A fitted model's guesses.

Within ML-DFT (r2SCAN), tetragonal Hf4AlSi (space group P4/mcc) is found to have a resistivity times mean free path of 16.2 ×10⁻¹⁶ Ω m².
Within ML-DFT (r2SCAN), orthorhombic La6Al2Zn16Ge24Pd3 (space group Amm2) is found to have a resistivity times mean free path of 36.7 ×10⁻¹⁶ Ω m².
Within ML-DFT (r2SCAN), monoclinic Cr26Ni3Cu (space group C2/m) is found to have a resistivity times mean free path of 36.2 ×10⁻¹⁶ Ω m².
tetragonal CuNi2In5 (space group I4/mmm) was studied in ML-DFT (r2SCAN), where its resistivity times mean free path equals 11.1 ×10⁻¹⁶ Ω m².
Within ML-DFT (r2SCAN), monoclinic Ba6FeAg2Pt5Au2 (space group C2/m) is found to have a resistivity times mean free path of 49.0 ×10⁻¹⁶ Ω m².
orthorhombic FeCoNi4MoIr3 (space group Cmc2_1) was studied in ML-DFT (r2SCAN), where its resistivity times mean free path equals 16.8 ×10⁻¹⁶ Ω m².
rhombohedral YSc2As9 (space group R-3m) was studied in ML-DFT (r2SCAN), where its resistivity times mean free path equals 40.4 ×10⁻¹⁶ Ω m².
rhombohedral V4C3N (space group R-3m) was studied in ML-DFT (r2SCAN), where its resistivity times mean free path equals 9.5 ×10⁻¹⁶ Ω m².
monoclinic BaCaSiGeIr (space group Pm) was studied in ML-DFT (r2SCAN), where its resistivity times mean free path equals 26.6 ×10⁻¹⁶ Ω m².
monoclinic La3Li2Au4 (space group C2/m) was studied in ML-DFT (r2SCAN), where its resistivity times mean free path equals 17.4 ×10⁻¹⁶ Ω m².
Within ML-DFT (r2SCAN), cubic Fe3Si (space group Pm-3n) is found to have a resistivity times mean free path of 12.1 ×10⁻¹⁶ Ω m².
Within ML-DFT (r2SCAN), tetragonal B5Cu2Sb (space group I4/mcm) is found to have a resistivity times mean free path of 21.9 ×10⁻¹⁶ Ω m².
Within ML-DFT (r2SCAN), monoclinic V2Cu4Zn3 (space group C2/m) is found to have a resistivity times mean free path of 21.5 ×10⁻¹⁶ Ω m².
cubic Zr7NbN8 (space group Fm-3m) was studied in ML-DFT (r2SCAN), where its resistivity times mean free path equals 8.9 ×10⁻¹⁶ Ω m².
Within ML-DFT (r2SCAN), tetragonal NdCo5Mo2Ir (space group P4/mbm) is found to have a resistivity times mean free path of 19.0 ×10⁻¹⁶ Ω m².
Within ML-DFT (r2SCAN), tetragonal BaCo5Au2 (space group I4/mmm) is found to have a resistivity times mean free path of 18.2 ×10⁻¹⁶ Ω m².
tetragonal BeFe30Pt7Rh35 (space group P4/mmm) was studied in ML-DFT (r2SCAN), where its resistivity times mean free path equals 14.2 ×10⁻¹⁶ Ω m².
orthorhombic Rh2VS6 (space group Pnnm) was studied in ML-DFT (r2SCAN), where its resistivity times mean free path equals 50.1 ×10⁻¹⁶ Ω m².
tetragonal DyLuTlPdPb3 (space group P4/mmm) was studied in ML-DFT (r2SCAN), where its resistivity times mean free path equals 18.4 ×10⁻¹⁶ Ω m².
orthorhombic ZrMnCu2Bi2 (space group Pnma) was studied in ML-r2SCAN+rVV10, where its resistivity times mean free path equals 48.1 ×10⁻¹⁶ Ω m².
orthorhombic Y4CoS3 (space group Pmm2) was studied in ML-DFT (r2SCAN), where its resistivity times mean free path equals 45.0 ×10⁻¹⁶ Ω m².
orthorhombic BaPd5Sb2 (space group Immm) was studied in ML-DFT (r2SCAN), where its resistivity times mean free path equals 17.5 ×10⁻¹⁶ Ω m².
tetragonal Hf2GeP (space group P4_2/mmc) was studied in ML-DFT (r2SCAN), where its resistivity times mean free path equals 15.1 ×10⁻¹⁶ Ω m².
Within ML-DFT (r2SCAN), tetragonal ScCo4Si2 (space group P4_2/mnm) is found to have a resistivity times mean free path of 15.6 ×10⁻¹⁶ Ω m².
Within ML-r2SCAN+rVV10, monoclinic Ca8SnN2 (space group C2/m) is found to have a resistivity times mean free path of 49.6 ×10⁻¹⁶ Ω m².
Within ML-DFT (r2SCAN), tetragonal Ba2Pd4TiNi3 (space group P-4m2) is found to have a resistivity times mean free path of 31.7 ×10⁻¹⁶ Ω m².
Within ML-DFT (r2SCAN), orthorhombic Y3Mg2Fe3Zn (space group Amm2) is found to have a resistivity times mean free path of 28.4 ×10⁻¹⁶ Ω m².
orthorhombic In5Sn (space group Cmmm) was studied in ML-DFT (r2SCAN), where its resistivity times mean free path equals 8.5 ×10⁻¹⁶ Ω m².
Within ML-DFT (r2SCAN), orthorhombic Pt3Ni2Pd2 (space group Immm) is found to have a resistivity times mean free path of 8.3 ×10⁻¹⁶ Ω m².
orthorhombic Mg8RhRu2 (space group Immm) was studied in ML-DFT (r2SCAN), where its resistivity times mean free path equals 18.0 ×10⁻¹⁶ Ω m².
rhombohedral LaZr2Zn9 (space group R-3m) was studied in ML-DFT (r2SCAN), where its resistivity times mean free path equals 17.6 ×10⁻¹⁶ Ω m².
monoclinic Y6Rh2IrTe3 (space group C2/m) was studied in ML-r2SCAN+rVV10, where its resistivity times mean free path equals 23.3 ×10⁻¹⁶ Ω m².